| crystal | theory | remark | density [g/cm³] |
|---|---|---|---|
| amorphous Zn60Sn35Al5 oxide | ML-r2SCAN+rVV10 | a learned potential made the glass | 5.98 |
| amorphous Zn53Si32Ga15 oxide | ML-r2SCAN+rVV10 | a learned potential made the glass | 4.23 |
| amorphous Ga59Zn41 oxide | ML-r2SCAN+rVV10 | a learned potential made the glass | 5.28 |
| amorphous Sn0.69Ga0.18Na0.13O1.715 | ML-r2SCAN+rVV10 | a learned potential made the glass | 6.03 |
| amorphous Zr0.66Si0.34O2 | ML-r2SCAN+rVV10 | a learned potential made the glass | 4.38 |
| amorphous Mo9Si14Ti69W8 | ML-DFT (r2SCAN) | a learned potential made the glass | 6.13 |
| amorphous As14Si30Te56 | ML-r2SCAN+rVV10 | a learned potential made the glass | 4.45 |
| amorphous B23Co27Fe37P13 | ML-DFT (r2SCAN) | a learned potential made the glass | 7.17 |
| amorphous B10Hf23W67 | ML-DFT (r2SCAN) | a learned potential made the glass | 16.31 |
| amorphous In5Te95 | ML-r2SCAN+rVV10 | a learned potential made the glass | 5.79 |
| amorphous Al0.5W0.5O2.25 | ML-r2SCAN+rVV10 | a learned potential made the glass | 4.77 |
| amorphous Cu28N19Ni7W46 | ML-DFT (r2SCAN) | a learned potential made the glass | 14.09 |